Learned estimates of DFT results for known or invented materials

When the InAs/MgS$_{1-x}$Se$_x$ (x = 0.8125) heterojunction, strained to InAs (001) is calculated with ML-HSE06+SOC (remark: this method failed a lab check), the hole barrier from InAs into MgS$_{0.1875}$Se$_{0.8125}$ is 1.67 eV. We ran ML-HSE06+SOC on the AlSb/In$_x$Al$_{1-x}$As (x = 0.8125) heterojunction, strained to GaSb (110) (remark: this method failed a lab check) and found that its hole barrier from AlSb into In$_{0.8125}$Al$_{0.1875}$As is 0.29 eV. When the Si$_{1-x}$Ge$_x$ (x = 0.53125)/Si heterojunction, strained to AlSb (110) is calculated with ML-HSE06+SOC (remark: this method failed a lab check), the hole barrier from Si$_{0.46875}$Ge$_{0.53125}$ into Si is 0.24 eV. We ran ML-HSE06+SOC on the InAs$_{1-x}$P$_x$ (x = 0.6875)/In$_{0.1875}$Al$_{0.8125}$As$_{0.125}$Sb$_{0.875}$ heterojunction, strained to InP (001) (remark: this method failed a lab check) and found that its hole barrier from InAs$_{0.3125}$P$_{0.6875}$ into In$_{0.1875}$Al$_{0.8125}$As$_{0.125}$Sb$_{0.875}$ is -0.75 eV.